formula; space group; functional; predicted electronic band gap [eV]
Cd₂Ge₂As₃P; C2, No. 5; ML-QSGW; 0.99